Machine-learning estimates, not calculations

F substituting for O paired with an extra, interstitial Cu atom in monoclinic HfO2 was studied in ML-predicted HSE06, where its reaction energy gain for F_O(+1) + Cu_i(+1) → F_O–Cu_i(+2) equals -0.09 eV. Beryllium in place of one titanium atom next to a Nb_Ti substitution in anatase (TiO2) was studied in ML-predicted HSE06, where its binding energy of the complex formed via Be_Ti(0) + Nb_Ti(+1) → Be_Ti–Nb_Ti(+1) equals 0.22 eV. Within ML-predicted HSE06, C substituting for O next to an empty O lattice site in fluorite CeO2 is found to have a binding energy of the complex formed via C_O(-2) + v_O(0) → C_O–v_O(-2) of 0.3 eV. Within estimated HSE06, the nearest-neighbour pair of Cl on the C sublattice and Pd on the C sublattice in 4H-SiC (remark: shallow levels aren't counted) is found to have a 0/-1 level below the conduction band minimum of 0.45 eV. Within ML-HSE06, a complex of Sc occupying one Al site and an extra Cl atom between lattice sites at nearest-neighbour separation in zinc-blende AlAs (space group F-43m) (remark: shallow levels aren't counted) is found to have a transition level below conduction band (+1/-1) of 0.88 eV. A Be_Al substitution paired with a Na atom occupying an Al site in rhombohedral LaAlO3 was studied in ML-HSE06, where its binding energy of the pair in charge state +2 equals 0.96 eV. Within ML-estimated HSE06, a complex of C occupying one N site and substitutional F on the N site at nearest-neighbour separation in zinc-blende BN (remark: shallow levels aren't counted) is found to have a transition level for 0/-1 relative to the VBM of 4.61 eV. Within ML-predicted HSE06, the Si_Mo-Ni_i complex in bulk 2H-MoS2 (remark: shallow levels aren't counted) is found to have a ε(-1/-2) − E_V of 1.37 eV. Al on In's site next to Mo on In's site in bixbyite In2O3 (space group Ia-3) was studied in estimated HSE06, where its complex binding energy, Al_In(0) + Mo_In(+1) → Al_In–Mo_In(+1) equals 0.01 eV. Zr on the Ga sublattice as a nearest neighbour of In at an interstitial site in CuAu-I ordered InGaAs2 (an ordered alloy) was studied in ML-estimated HSE06 (remark: shallow levels aren't counted), where its transition level above valence band (+2/0) equals 0.53 eV. Within surrogate HSE06, substitutional Zn on the La sublattice beside Ta substituting for La in hexagonal La2O3 is found to have a defect-pair binding energy for Ta_La(+2) + Zn_La(+1) → Ta_La–Zn_La(+3) of 0.42 eV. A complex of Be on the Zr sublattice and B substituting for Zr at nearest-neighbour separation in zircon (ZrSiO4) was studied in ML-HSE06, where its pair binding energy at total charge +2 equals 1.1 eV. Within estimated HSE06, a Ga_W substitution next to S substituting for Se in bulk 2H-WSe2 is found to have a binding energy evaluated at the valence band's top of 0.2 eV. A nearest-neighbor pair of Ta in place of one Al atom and substitutional N on the O sublattice in α-Al2O3 was studied in ML-predicted HSE06, where its binding energy of the pair in charge state -3 equals -0.51 eV. Mobile interstitial Cr, q = +1 in wurtzite BeO was studied in estimated r2SCAN, where its migration energy equals 1.51 eV. Within ML-predicted HSE06, Be on Ga's site next to Cu on Ga's site in wurtzite GaN (remark: shallow levels aren't counted) is found to have a E(-2/-3) − E_VBM of 2.38 eV. Within surrogate HSE06, a complex of C in place of one N atom and W substituting for Si in Si2N2O (space group Cmc21) (remark: shallow levels aren't counted) is found to have a transition level for 0/-1 relative to the VBM of 4.33 eV. Cu_Ge–V_Ge pair carrying total charge +1 in germanium was studied in ML-HSE06, where its long-range migration barrier equals 0.8 eV. Within ML-predicted HSE06, La replacing an In atom paired with a F_i interstitial in InGaZnO4 (space group P2/m) (an ordered alloy) is found to have a neutral-state association energy of 0.61 eV. Within ML-estimated HSE06, interstitial F next to interstitial K in α-quartz SiO2 is found to have an energy gain upon F_i(-1) + K_i(+1) → F_i–K_i(0) of 1.52 eV. Within estimated HSE06, a Cd_In substitution paired with Mo in place of one In atom in zinc-blende InP is found to have a binding energy, neutral complex from neutral partners of 1.45 eV. Within ML-estimated r2SCAN, interstitial As diffusion in AlN (space group P63mc) (wurtzite, charge +3) is found to have a long-range migration barrier of 1.63 eV. Within ML-estimated HSE06, the In_W-Ni_i pair in 2H-WS2 (space group P63/mmc) is found to have a reaction energy gain for In_W(-2) + Ni_i(+1) → In_W–Ni_i(-1) of 1.18 eV. Within estimated HSE06, As substituting for O in the first coordination shell of Sr occupying one Ge site in α-quartz GeO2 is found to have a binding energy (positive if they attract) (between neutral defects) of 3.9 eV. The interstitial B atom [-1] in YF3 (space group Pnma) (orthorhombic) was studied in ML-HSE06, where its migration enthalpy equals 1.26 eV. Within estimated r2SCAN, Ga_int carrying total charge +1 in ZnS (space group F-43m) (zinc-blende) is found to have a hopping barrier for long-range diffusion of 1.01 eV. A nearest-neighbor pair of sodium on the tin site and carbon in place of one oxygen atom in α-SnO (space group P4/nmm) was studied in ML-HSE06 (remark: shallow levels aren't counted), where its +4/+3 level below the conduction band minimum equals 0.26 eV. Within ML-predicted HSE06, Fe on the Zn sublattice adjacent to the O-on-Se substitution in zinc-blende ZnSe is found to have a charge-conserving binding energy for Fe_Zn(0) + O_Se(0) → Fe_Zn–O_Se(0) of 0.22 eV. The nearest-neighbour pair of Na occupying one Zr site and Na occupying one Zr site in monoclinic ZrO2 was studied in estimated HSE06, where its binding energy (positive if they attract) (Na_Zr(-1) + Na_Zr(+1) → Na_Zr–Na_Zr(0)) equals 1.26 eV. Interstitial Be next to interstitial Co in beta-Ga2O3 was studied in ML-estimated HSE06, where its equilibrium binding energy at the host's own trapped hole's level equals -1.24 eV. Within ML-estimated HSE06, Ge on Hf's site next to Sr on Hf's site in Hf0.5Zr0.5O2 in hafnia's polar orthorhombic form, with Hf and Zr in alternate (001) planes is found to have a Fermi-level-dependent binding energy at the conduction band's bottom of -0.32 eV. The nearest-neighbour configuration of Na substituting for Si and Fe on the Si sublattice in β-Si3N4 was studied in ML-HSE06, where its binding energy associated with Fe_Si(0) + Na_Si(+1) → Fe_Si–Na_Si(+1) equals 0.96 eV.